Estimates from a network trained on simulations for real and hypothetical materials (not first-principles results).

According to ML-r2SCAN+rVV10 with HSE06 band edges, a NbAs2(001)/CaSb2O6(11-20) Schottky contact (remark: this method failed a lab check) has an electron barrier height of 0.69 eV.